CaFe3O12Ti4(100) slab (Im-3, #204), from the bulk band edges by ML-r2SCAN+U → VBM depth below vacuum 4.8 eV
ZrGe (Pnma), (210) surface by ML-RPBE → E_ads(N) from RPBE -0.3 eV
Zr3Te (100) on a La2Hf2O7 (110) substrate by ML-r2SCAN+rVV10 with HSE06 band edges (remark: this method failed a lab check) → Schottky barrier to the conduction band 1.5 eV
BaLa2SbTe2 (P-3m1, #164) by ML-r2SCAN+rVV10 → K0 49 GPa
Ag(001) on NaTaO3(001) (orthorhombic perovskite structure) by ML-r2SCAN+rVV10 (remark: this method failed a lab check) → separation work 0.6 J m-2
AlLa2MgSr2 (P63/mmc, #194) by ML-DFT-r2SCAN → formation energy per atom -0.1 eV per atom
Pd2RhTa (P4/mmm, #123) by ML-DFT-r2SCAN → rigidity modulus 121 GPa
a-P61C10N29 (at.%, 2.552 g/cc) by ML-DFT-r2SCAN (remark: a learned potential made the glass) → static relative permittivity εr 13
InAlN (25% In)/InGaN (18.75% In), (0001) orientation, at the in-plane lattice constant of GaN by ML-HSE06+SOC (remark: this method failed a lab check) → valence band discontinuity ΔEv (positive if higher in the first layer) -0.4 eV
GeTiZn2 (I4132, #214) by ML-DFT-r2SCAN (remark: without LO-TO splitting) → ω_max(Γ) 281 cm⁻¹
AsBa2Cd6Ce3S11 (P2/c, #13), absolute temperature 300 K by ML-r2SCAN+rVV10 → isotope-pure lattice thermal conductivity (LTC) 1.1 W/m-K
Ba2Pa2O7 (Fd-3m), F on O's site by ML-r2SCAN with HSE06 band edges (remark: further charges may be stable) → (0/+) donor level above the valence band 3.3 eV
P-3m1 ZrS2(0001) on P63mc BeO(11-20) by ML-r2SCAN+rVV10 with HSE06 band edges → valence band discontinuity ΔEv (positive if higher in the film) 1.5 eV
a-HfO2–TeO2–Al2O3 (73.4 mol% HfO2, 20.2 mol% TeO2, 6.4 mol% Al2O3) by ML-r2SCAN+rVV10 (remark: a learned potential made the glass) → material density 7.9 g/cm³
Ni5Ga3 contact to Si (001), with Sb segregation by ML-r2SCAN with HSE06 band edges (remark: this method failed a lab check) → Schottky barrier to the conduction band 0.4 eV
Os(0001) on V-ended V3Si(001) (A15 structure) by ML-r2SCAN+rVV10 (remark: this method failed a lab check) → separation work 5.2 J m-2
a-Zr0.9In0.1O1.95/InP insulator-semiconductor interface by ML-r2SCAN with hybrid band edges (remark: a learned potential made the glass; this method failed a lab check) → ΔEc (insulator relative to the semiconductor) 1.9 eV
a-Si27Te35Se4S34 (at.%) by ML-r2SCAN+rVV10 (remark: a learned potential made the glass) → material density 3.4 g/cm³
Hf4P (Cmce) by ML-DFT-r2SCAN → formation energy per atom -0.6 eV per atom
Sc4Zr5 (P6/mmm, #191) by ML-DFT-r2SCAN → estimated electronic band gap 0.0 eV
a-Al0.94Ti0.06O0.93N0.4 by an ML model of a learned potential → mass density ρm 3.0 g/cm³
AgScSn (P-62m, #189) by ML-DFT-r2SCAN → K0 87 GPa
a-AlTmO3/Si insulator-semiconductor interface by ML-r2SCAN with hybrid band edges (remark: a learned potential made the glass; this method failed a lab check; 4f levels left out) → ΔEc (insulator relative to the semiconductor) 1.7 eV
Ga2Li10SSe7(11-20) slab (R-3m, #166) by ML-r2SCAN+rVV10 → VBM depth below vacuum 5.2 eV